Surrogate-model predictions.

Formula; Space group; Case; Functional; Result
Ag1 Zn4 Zr1; F-43m; (111) slab; ML-r2SCAN; fluorine adsorption energy calculated with the r²SCAN functional -1.64 eV
Sr3Ag4Ga2; C2/m; (31-1) surface; ML-r2SCAN; hydrogen adsorption energy calculated with the r²SCAN functional -0.45 eV